Predictions of a model fitted to DFT for real and hypothetical materials (not calculations).

Crystal & Symmetry & Method & Formation energy with SOC [eV/atom] \\
\hline
Rb6Te2Se9 & C2/c & ML-r²SCAN & -0.88 \\
H4 Pd1 Rb2 & P42/mnm & ML-r²SCAN & -0.38 \\